Neural-network predictions for real and hypothetical materials (not first-principles results).

Calculations on Au4Hf (space group I4/m, No. 87) with ML-r2SCAN meta-GGA yield a resistivity ρ at 300 K of 16.6 uOhm cm.
Calculations on BaPd2Si2 (space group Cmcm) with ML-r2SCAN meta-GGA yield a resistivity ρ at 300 K of 30.4 uOhm cm.
Calculations on triiron aluminide (space group Pm-3m, No. 221) with ML-r2SCAN meta-GGA yield a resistivity ρ at 300 K of 18.8 uOhm cm.
With ML-DFT (PBEsol), we obtain for B8MoScTi2 (space group Fmmm, No. 69) a resistivity ρ at 300 K of 9.2 uOhm cm.